# ML estimates for real and hypothetical materials (not simulated directly)

Rb2SiTe3 [P-6]; ML-r2SCAN+rVV10; CBM effective mass 0.83 m_0